Machine-learning estimates (not simulated directly)

compound, theory, remark, volumetric mass density [g/cm³]
amorphous 39.1GeO2–31ZnO–14.9Al2O3–14.9SiO2 (mol%), ML-r2SCAN+rVV10, a learned potential made the glass, 3.99
amorphous Si62Zn38 oxynitride with 39% N, ML-r2SCAN+rVV10, a learned potential made the glass, 3.49
amorphous 59Y2O3–41Sc2O3 (mol%), ML-r2SCAN+rVV10, a learned potential made the glass, 4.66
amorphous 62.1ZnO–32.6SnO2–5.3In2O3 (mol%), ML-r2SCAN+rVV10, a learned potential made the glass, 6.19
amorphous Zn81W9Zr10 oxide, ML-r2SCAN+rVV10, a learned potential made the glass, 5.88
amorphous Sb24Ge21Se55, ML-r2SCAN+rVV10, a learned potential made the glass, 4.94
amorphous 50.3SnO2–17Ga2O3–32.7HfO2 (mol%), ML-r2SCAN+rVV10, a learned potential made the glass, 7.09
amorphous 89.2SiO2–8.2ZrO2–2.6Nb2O5 (mol%), ML-r2SCAN+rVV10, a learned potential made the glass, 2.51
amorphous Si63Ta37 oxynitride with 30% N, ML-r2SCAN+rVV10, a learned potential made the glass, 4.96
amorphous 55Nb2O5–45Na2O (mol%), ML-r2SCAN+rVV10, a learned potential made the glass, 3.90
a-Ge40S25Te35, ML-r2SCAN+rVV10, a learned potential made the glass, 4.59
Ni82Ca14P4 metallic glass, ML-r²SCAN, a learned potential made the glass, 6.97